# Estimates from a network trained on simulations for materials that may not exist (not simulated directly)

Calculations on LaScGa₂In₂ (P3̄m1) with ML-r²SCAN yield a lightness (L*) of 78.6.
Calculations on SeRhIrO (I4mm) with ML-r²SCAN yield a lightness (L*) of 74.4.